Learned estimates of DFT results for possibly hypothetical materials (not simulated directly)

ML-r2SCAN+rVV10 with HSE06 band edges gives Fm-3m Pt(110) on R-3 ZnPdF6(0001) (remark: this method failed a lab check) a φBn of 0.83 eV. ML-r2SCAN+rVV10 with HSE06 band edges gives an Al (111) contact to PtS2 (0001) (remark: this method failed a lab check) a φBn of 0.54 eV. ML-r2SCAN+rVV10 with HSE06 band edges gives a TiSi2 (010) (Fddd) contact to LiTaO3 (11-20) (remark: this method failed a lab check) a φBn of 0.84 eV. ML-r2SCAN+rVV10 with HSE06 band edges predicts that a TaB2 (10-11) contact to PbSb2O6 (10-11) (remark: this method failed a lab check) has a φBn of 0.80 eV. ML-r2SCAN+rVV10 with HSE06 band edges predicts that an Ir (111) contact to SrY2O4 (100) (remark: this method failed a lab check) has a φBn of 3.40 eV. ML-r2SCAN+rVV10 with HSE06 band edges gives P4/mmm TiAl(001) on R-3 BaSnF6(11-20) (remark: this method failed a lab check) a φBn of 0.59 eV. ML-r2SCAN+rVV10 with HSE06 band edges gives a TiSi (210) contact to YScO3 (001) (remark: this method failed a lab check) a φBn of 2.64 eV. ML-r2SCAN+rVV10 with HSE06 band edges predicts that a ThNi2 (0001) contact to KNdS2 (0001) (remark: this method failed a lab check; 4f levels left out) has a φBn of 2.75 eV. ML-r2SCAN+rVV10 with HSE06 band edges predicts that a TiRu (100) contact to AlInP2 (100) [zincblende (110)], fit 3 (remark: this method failed a lab check) has a φBn of 1.10 eV. ML-r2SCAN+rVV10 with HSE06 band edges gives a Pt2Te3 (0001) contact to cubic GaN (100) (remark: this method failed a lab check) a φBn of 0.77 eV. ML-r2SCAN+rVV10 with HSE06 band edges predicts that a ZrW2 (100) contact to SnS (100) (remark: this method failed a lab check) has a φBn of 0.32 eV. ML-r2SCAN+rVV10 with HSE06 band edges predicts that Pm-3m RuAl(110) on R-3c SmAlO3(10-14) (remark: this method failed a lab check; 4f levels left out) has a φBn of 2.02 eV.